# Learned estimates of DFT results for known or invented materials

ML-r2SCAN+rVV10 run on Cs2AgSe6 (space group P-1) finished: plasma frequency = 1.30 eV
ML-r2SCAN run on V-Rh compound V3Rh (space group P-1, triclinic) finished: plasma frequency = 3.65 eV
ML-r2SCAN run on Sr-Pd-Zn compound Sr3Pd3Zn (space group Cmcm, orthorhombic) finished: plasma frequency = 3.15 eV
ML-r2SCAN run on Sr-In-Ga-Zn compound Sr2InGa3Zn4 (space group P-4m2, tetragonal) finished: plasma frequency = 5.76 eV
ML-r2SCAN run on In7 Mg7 Pt8 Ru2 V7 (space group Pmmn, orthorhombic) finished: plasma frequency = 1.84 eV
ML-r2SCAN run on Ag1 Al8 Co1 La6 Mg1 (space group C2, monoclinic) finished: plasma frequency = 1.72 eV
ML-r2SCAN run on niobium iron phosphide NbFe4P2 (space group P42/mnm, tetragonal) finished: plasma frequency = 2.89 eV
ML-r2SCAN run on Zr-Ni compound Zr3Ni5 (space group Cmcm, orthorhombic) finished: plasma frequency = 2.76 eV
ML-r2SCAN run on Ni-Li-Cu compound Ni4LiCu (space group Cmmm, orthorhombic) finished: plasma frequency = 5.12 eV
ML-r2SCAN run on Cs1 Pt2 Rh41 Te14 (space group P1, triclinic) finished: plasma frequency = 2.05 eV
ML-r2SCAN run on As2 Hf3 La1 P2 (space group R-3m, rhombohedral) finished: plasma frequency = 4.27 eV
ML-r2SCAN run on YScGa4 (space group Immm) finished: plasma frequency = 4.41 eV
ML-r2SCAN run on La-Ag-Sn compound LaAg2Sn2 (space group C2/m, monoclinic) finished: plasma frequency = 3.91 eV
ML-r2SCAN run on gadolinium vanadium oxide Gd4V2O (space group I4/mmm, tetragonal) finished: plasma frequency = 1.87 eV
ML-r2SCAN run on Sr-Sn-Ir-Pd compound SrSn5IrPd (space group P2/m, monoclinic) finished: plasma frequency = 3.89 eV
ML-r2SCAN run on Cr-Ru-Pt compound Cr5RuPt6 (space group Immm, orthorhombic) finished: plasma frequency = 3.20 eV